Estimated by a model fitted to DFT

We ran surrogate HSE06 hybrid DFT on a nearest-neighbor Fᵢ–Re_Sc pair in bixbyite scandium(III) oxide (remark: shallow levels aren't counted) and found that its (2+/+) CTL above the VBM is 1.72 eV.
We ran ML-estimated HSE06 hybrid DFT on the Cl–vacancy pair moving on the O sublattice in yttrium(III) oxide (Y₂O₃) (Ia3̄, cubic) (bixbyite, charge state +1) and found that its migration barrier is 2.95 eV.
When a nearest-neighbor Clᵢ–S_C pair in 4H-carborundum is calculated with ML-predicted HSE06 hybrid DFT (remark: shallow levels aren't counted), the (3+/+) CTL above the VBM is 1.26 eV.
When In on Ge's site next to Sn on Ge's site in zinc-blende SiGe (F-43m) (an ordered alloy) is calculated with ML-HSE06 hybrid DFT, the binding energy of the complex (isolated defects minus complex) for (In_Ge-Sn_Ge) (q = -1) formed from In_Ge (q = -1) + Sn_Ge (q = 0) is -0.02 eV.
When a nearest-neighbor Cᵢ–N_O pair in monoclinic zirconium oxide (P2₁/c, monoclinic) is calculated with ML-estimated HSE06 hybrid DFT, the binding energy of the complex (isolated defects minus complex) for (N_O-Cᵢ) (q = +7) formed from N_O (q = +3) + Cᵢ (q = +4) is -1.23 eV.
We ran ML-estimated HSE06 hybrid DFT on Be on Mo's site next to Si on Mo's site in 2H-MoS2 (P63/mmc) and found that its binding energy of the complex (isolated defects minus complex) for neutral defects is 0.84 eV.
We ran ML-estimated HSE06 hybrid DFT on Mg on Sn's site next to a vacancy of O in α-SnO (P4/nmm) and found that its binding energy of the complex (isolated defects minus complex) for n-type limit, E_F = E_c is 0.4 eV.
We ran estimated HSE06 hybrid DFT on a nearest-neighbor Naᵢ–Ti_Al pair in α-aluminium oxide (R3̄c, rhombohedral) and found that its binding energy of the complex (isolated defects minus complex) for (Ti_Al-Naᵢ) (q = 0) formed from Ti_Al (q = -1) + Naᵢ (q = +1) is 0.93 eV.
We ran ML-HSE06 hybrid DFT on a nearest-neighbor Nᵢ–B_Si pair in alpha-quartz silicon dioxide and found that its binding energy of the complex (isolated defects minus complex) for (B_Si-Nᵢ) (q = 0) formed from B_Si (q = -1) + Nᵢ (q = +1) is 2.75 eV.
When a nearest-neighbor V_In–Ga_P pair in indium(III) phosphide (InP) is calculated with ML-estimated HSE06 hybrid DFT, the binding energy of the complex (isolated defects minus complex) for (Ga_P-V_In) (q = +2) formed from Ga_P (q = +2) + V_In (q = 0) is 3.56 eV.
When a nearest-neighbor Liᵢ–P_Te pair in zinc telluride (ZnTe) is calculated with surrogate HSE06 hybrid DFT, the binding energy of the complex (isolated defects minus complex) for (P_Te-Liᵢ) (q = 0) formed from P_Te (q = -1) + Liᵢ (q = +1) is 0.52 eV.
When a nearest-neighbor Sc_In–Mo_In pair in bixbyite indium sesquioxide (Ia3̄, cubic) is calculated with estimated HSE06 hybrid DFT, the binding energy of the complex (isolated defects minus complex) for (Mo_In-Sc_In) (q = +1) formed from Mo_In (q = +1) + Sc_In (q = 0) is 0.05 eV.
We ran ML-HSE06 hybrid DFT on a nearest-neighbor V_Hf–La_Zr pair in hafnium zirconate (HfZrO₄) (Pc, monoclinic) (an ordered alloy) (remark: shallow levels aren't counted) and found that its (2−/3−) CTL above the VBM is 1.96 eV.
When an interstitial vanadium atom next to an interstitial C atom in elemental silicon (Si) is calculated with ML-predicted HSE06 hybrid DFT, the binding energy of the complex (isolated defects minus complex) for (Cᵢ-vanadiumᵢ) (q = +1) formed from Cᵢ (q = 0) + vanadiumᵢ (q = +1) is 2.08 eV.
When N on C's site next to interstitial F in C (Fd-3m) is calculated with surrogate HSE06 hybrid DFT, the binding energy of the complex (isolated defects minus complex) for (N_C-Fᵢ) (q = -2) formed from N_C (q = -1) + Fᵢ (q = -1) is 0.45 eV.
When a nearest-neighbor Ta_Hf–N_O pair in hafnium orthosilicate (HfSiO₄) (I4₁/amd, tetragonal) is calculated with ML-estimated HSE06 hybrid DFT (remark: shallow levels aren't counted), the (2−/4−) CTL above the VBM is 7 eV.
When a nearest-neighbor V_N–Si_Ga pair in gallium(III) nitride (GaN) is calculated with ML-estimated HSE06 hybrid DFT (remark: shallow levels aren't counted), the (2+/+) CTL above the VBM is 2.43 eV.
When a nearest-neighbor Cuᵢ–W_Hf pair in ferroelectric orthorhombic hafnium dioxide is calculated with ML-HSE06 hybrid DFT, the binding energy of the complex (isolated defects minus complex) for (W_Hf-Cuᵢ) (q = 0) formed from W_Hf (q = -1) + Cuᵢ (q = +1) is 0.84 eV.
We ran ML-predicted HSE06 hybrid DFT on a nearest-neighbor Li_Sr–Fe_Sr pair in tetragonal strontium titanium oxide and found that its binding energy of the complex (isolated defects minus complex) for (Fe_Sr-Li_Sr) (q = -2) formed from Fe_Sr (q = -1) + Li_Sr (q = -1) is -0.12 eV.
When the F–vacancy pair moving on the O sublattice in titania (TiO₂) (P4₂/mnm, tetragonal) (rutile, charge state +3) is calculated with ML-r2SCAN meta-GGA, the migration barrier is 0.92 eV.
We ran ML-estimated r2SCAN meta-GGA on the Ni–vacancy pair moving on the Ga sublattice in gallia (Ga₂O₃) (C2/m, monoclinic) (β-phase, charge state -3) and found that its migration barrier is 2.05 eV.
When N diffusing interstitially in yttrium trifluoride (YF₃) (Pnma, orthorhombic) (orthorhombic, charge state +3) is calculated with ML-predicted r2SCAN meta-GGA, the migration barrier is 1.01 eV.
When a nearest-neighbor Kᵢ–P_B pair in boron nitride (BN) (F4̄3m, cubic) is calculated with ML-HSE06 hybrid DFT, the binding energy of the complex (isolated defects minus complex) for n-type limit, E_F = E_c is 2.94 eV.
We ran ML-estimated HSE06 hybrid DFT on a nearest-neighbor W_Sn–Al_Sn pair in rutile stannic oxide and found that its binding energy of the complex (isolated defects minus complex) for n-type limit, E_F = E_c is 0.46 eV.